Properties predicted by machine learning for possibly hypothetical materials (not calculations)

| Crystal | Functional | Remark | Conduction-band offset (β-Al$_{1.5}$Ga$_{0.5}$O$_{3}$ minus β-AlGaO$_{3}$) [eV] |
|---|---|---|---|
| β-AlGaO3/β-Al1.5Ga0.5O3 on β-Ga2O3(010) | an ML model of a dielectric-dependent hybrid with spin–orbit coupling | this method failed a lab check | 0.38 |